Task: estimate the ML model of the study of adsorption in HSE06+D4 (starting from r2SCAN's structures) result for a (31-2) slab of ordered Sr0.2Ca0.8O [C2/m].
Answer: energy of adsorption of fluorine from D4-corrected HSE06 0.9 eV

Q: What does an ML model of the study of adsorption in HSE06 (starting from r2SCAN's structures) give for a (010) slab of C3 Ti2 Zr1 [Immm]?
A: The E_ad of H using HSE06 is -0.8 eV.